| Formula | Theory | Remark | Hole barrier [eV] |
|---|---|---|---|
| VAu2 on AlGaAs2(001) | ML-r2SCAN with HSE06 band edges | this method failed a lab check | 0.7 |
| ScPt on α-Ga2O3(0001) | ML-r2SCAN with HSE06 band edges | this method failed a lab check | 4.5 |
| LaPt₅ contact on InGaP₂(001) | ML-r2SCAN with HSE06 band edges | this method failed a lab check | 0.9 |
| FeB₄ contact on InAlAs₂(001) | ML-r2SCAN with HSE06 band edges | this method failed a lab check | 0.9 |
| YB₁₂ contact on SiGe(100) | ML-r2SCAN with HSE06 band edges | this method failed a lab check | 0.4 |
| ZrNi contact on Si(111) | ML-r2SCAN with HSE06 band edges | this method failed a lab check | 0.8 |
| PtCoO₂ contact on InGaAs₂(110) | ML-r2SCAN with HSE06 band edges | this method failed a lab check | 0.5 |
| LaSn₃ contact on GaAs(100) | ML-r2SCAN with HSE06 band edges | this method failed a lab check | 0.8 |
| Ni₃B contact on GaN(000-1) | ML-r2SCAN with HSE06 band edges | this method failed a lab check | 2.3 |
| Ni₂Si contact on 3C-SiC(100) | ML-r2SCAN with HSE06 band edges | this method failed a lab check | 1.6 |
| AuCu contact on GaP(110) | ML-r2SCAN with HSE06 band edges | this method failed a lab check | 0.8 |
| Sc₃CoC₄ contact on H-terminated diamond(111) | ML-r2SCAN with HSE06 band edges | this method failed a lab check | 0.9 |
| Lu contact on H-terminated diamond(111) | ML-r2SCAN with HSE06 band edges | this method failed a lab check | 1.3 |
| PtTe contact on GaN(0001) | ML-r2SCAN with HSE06 band edges | this method failed a lab check | 2.7 |
| Zr₂Si contact on diamond(111) | ML-r2SCAN with HSE06 band edges | this method failed a lab check | 1.3 |
| PdGe contact on β-Ga₂O₃(010) | ML-r2SCAN with HSE06 band edges | this method failed a lab check | 3.2 |
| PdCu₃ contact on GaAs(100) | ML-r2SCAN with HSE06 band edges | this method failed a lab check | 0.5 |
| Gd3Si5 on GaN(000-1) | ML-r2SCAN with HSE06 band edges | this method failed a lab check; 4f levels left out | 2.7 |
| La₂Sb contact on Ge(110) | ML-r2SCAN with HSE06 band edges | this method failed a lab check | 0.1 |
| ScNiSi on AlGaN2(000-1) | ML-r2SCAN with HSE06 band edges | this method failed a lab check | 2.6 |
| Zr₃Ga₂ contact on β-Ga₂O₃(100) | ML-r2SCAN with HSE06 band edges | this method failed a lab check | 4.1 |
| Pt₃Si contact on Ge(100) | ML-r2SCAN with HSE06 band edges | this method failed a lab check | 0.0 |
| Rh₂Si contact on ZnO(0001) | ML-r2SCAN with HSE06 band edges | this method failed a lab check | 2.8 |
| TiCr₂ contact on α-Ga₂O₃(11-20) | ML-r2SCAN with HSE06 band edges | this method failed a lab check | 4.3 |
| ErZn₁₂ contact on GaN(10-10) | ML-r2SCAN with HSE06 band edges | this method failed a lab check; 4f levels left out | 2.1 |
| YB₂ contact on Ga₂AsP(110) | ML-r2SCAN with HSE06 band edges | this method failed a lab check | 0.8 |
| NbC on Si(111), with segregated As | ML-r2SCAN with HSE06 band edges | this method failed a lab check | 0.9 |
| Be on diamond(001) | ML-r2SCAN with HSE06 band edges | this method failed a lab check | 0.9 |
| Mo₃P contact on 4H-SiC(000-1) | ML-r2SCAN with HSE06 band edges | this method failed a lab check | 1.7 |
| FeAs on Si(001), with segregated P | ML-r2SCAN with HSE06 band edges | this method failed a lab check | 0.7 |
| Nb₂Se₃ contact on GaN(10-10) | ML-r2SCAN with HSE06 band edges | this method failed a lab check | 2.1 |
| Co2Si on Si(110), with segregated B | ML-r2SCAN with HSE06 band edges | this method failed a lab check | 0.5 |